Estimates for ideal, clean interfaces

We ran surrogate r2SCAN+rVV10 on Cd(0001) on top of TaSi₂(10−11) (remark: this method has passed no lab check, and failed one on pairs that react) and found that its work of separation (WoS) is 1.6 J/m².

We ran surrogate r2SCAN+rVV10 on Ga(010) on top of Sn-terminated Zr₂SnC(0001) (remark: this method has passed no lab check, and failed one on pairs that react) and found that its work of separation (WoS) is 1.9 J/m².

When a V(100) (Im-3m)/NbSe₃(001) (P2₁/m) junction is calculated with surrogate r2SCAN+rVV10, the work of interfacial separation is 3.3 J/m².

We ran surrogate r2SCAN+rVV10 on La(001) on top of Ta₂C(0001) (remark: this method has passed no lab check, and failed one on pairs that react) and found that its work of separation (WoS) is 3 J/m².

We ran surrogate r2SCAN+rVV10 on Cmc21 BaZnF4(110) on P4/nmm BiOF(001) and found that its work of interfacial separation is 0.7 J/m².

When I4/mcm Mo5Si3(100) on P-3m1 Ac2O3(0001) is calculated with surrogate r2SCAN+rVV10 (remark: this method failed a lab check: work of separation), the work of interfacial separation is 1.6 J/m².

We ran surrogate r2SCAN+rVV10 on a CuAu₃(110) (Pm-3m)/ZnAl₂O₄(110) (Fd-3m) junction (remark: this method failed a lab check: work of separation) and found that its work of interfacial separation is 1.4 J/m².

We ran surrogate r2SCAN+rVV10 on a FePt(100) (P4/mmm)/Ca₃AsN(100) (Pnma) junction (remark: this method failed a lab check: work of separation) and found that its work of interfacial separation is 2.3 J/m².

When Pm-3m HfRu(110) on F-43m ZnTe(110) is calculated with surrogate r2SCAN+rVV10 (remark: this method failed a lab check: work of separation), the work of interfacial separation is 1.7 J/m².

When a Hf₅Te₄(110) (I4/m)/ErSb(100) (Fm-3m) junction is calculated with surrogate r2SCAN+rVV10, the work of interfacial separation is 0.8 J/m².

We ran surrogate r2SCAN+rVV10 on P4/mmm TaRu(101) on P-3m1 CaMg2Bi2(10-11) (remark: this method failed a lab check: work of separation) and found that its work of interfacial separation is 1.7 J/m².

When P6422 TaSi2(10-10) on C2/c SrGa4O7(001) is calculated with surrogate r2SCAN+rVV10 (remark: this method failed a lab check: work of separation), the work of interfacial separation is 2.5 J/m².